Machine-learning estimates for materials that may not exist (not calculations).

Crystal  Space group  Theory  Estimated least direct gap [eV]
CsRb2ScBr6  P21/c  ML-r²SCAN+U  3.99
Mg4TeSe2O  R3m  ML-DFT-HSE06  1.39